β-Al1.25In0.25Ga0.5O3/β-Al0.5In0.25Ga1.25O3 interface, strained to β-Al1.25Ga0.75O3 (001)
functional: an ML model of a dielectric-dependent hybrid + SOC
remark: this method failed a lab check
ΔEv (β-Al1.25In0.25Ga0.5O3 relative to β-Al0.5In0.25Ga1.25O3): -0.3 eV

β-AlGa0.5In0.5O3/β-Al0.5In0.25Ga1.25O3 interface, strained to β-Al0.5Ga1.5O3 (−201)
functional: an ML model of a dielectric-dependent hybrid + SOC
remark: this method failed a lab check
ΔEv (β-AlIn0.5Ga0.5O3 relative to β-Al0.5In0.25Ga1.25O3): 0.1 eV

CaTi0.25Sn0.75O3/LaSc0.25Ga0.75O3 interface, strained to K0.5Ag0.5NbO3 (001)
functional: an ML model of a dielectric-dependent hybrid + SOC
remark: this method failed a lab check
ΔEv (CaSn0.75Ti0.25O3 relative to LaGa0.75Sc0.25O3): -0.5 eV

β-In0.5Al1.5O3/β-Ga1.5Al0.5O3 interface, strained to β-Al1.5Ga0.5O3 (−201)
functional: an ML model of a dielectric-dependent hybrid + SOC
remark: this method failed a lab check
ΔEv (β-Al1.5In0.5O3 relative to β-Al0.5Ga1.5O3): 0.1 eV

KTaO3/AgSbO3 on Ba0.5Sr0.5HfO3(001)
functional: an ML model of a dielectric-dependent hybrid + SOC
remark: this method failed a lab check
ΔEv (KTaO3 relative to AgSbO3): -0.5 eV

Ba0.5Sr0.5Zr0.5Hf0.5O3/Ba0.5Sr0.5HfO3 on SrTiO3(001)
functional: an ML model of a dielectric-dependent hybrid + SOC
remark: this method failed a lab check
ΔEv (Ba0.5Sr0.5Zr0.5Hf0.5O3 relative to Ba0.5Sr0.5HfO3): 0.0 eV

La0.5Bi0.5Al0.75Sc0.25O3/LaScO3 interface, strained to Ba0.5Pb0.5TiO3 (001)
functional: an ML model of a dielectric-dependent hybrid + SOC
remark: this method failed a lab check
ΔEv (La0.5Bi0.5Al0.75Sc0.25O3 relative to LaScO3): 0.3 eV

β-Ga0.5Al1.5O3/β-Al1.25In0.25Ga0.5O3 interface, strained to β-Al0.25Ga1.75O3 (−201)
functional: an ML model of a dielectric-dependent hybrid + SOC
remark: this method failed a lab check
ΔEv (β-Al1.5Ga0.5O3 relative to β-Al1.25In0.25Ga0.5O3): -0.3 eV

Sr0.5Ba0.5ZrO3/Pb0.5Sr0.5TiO3 interface, strained to LaYO3 (001)
functional: an ML model of a dielectric-dependent hybrid + SOC
remark: this method failed a lab check
ΔEv (Ba0.5Sr0.5ZrO3 relative to Sr0.5Pb0.5TiO3): -1.2 eV

LaSc0.25Al0.75O3/PbTiO3 interface, strained to SrTiO3 (001)
functional: an ML model of a dielectric-dependent hybrid + SOC
remark: this method failed a lab check
ΔEv (LaAl0.75Sc0.25O3 relative to PbTiO3): -1.2 eV

CaHfO3/Ca0.5Sr0.5HfO3 interface, strained to SrTiO3 (001)
functional: an ML model of a dielectric-dependent hybrid + SOC
remark: this method failed a lab check
ΔEv (CaHfO3 relative to Sr0.5Ca0.5HfO3): 0.1 eV

PbHf0.75Sn0.25O3/Ba0.5Pb0.5HfO3 on SrTiO3(001)
functional: an ML model of a dielectric-dependent hybrid + SOC
remark: this method failed a lab check
ΔEv (PbHf0.75Sn0.25O3 relative to Ba0.5Pb0.5HfO3): 0.2 eV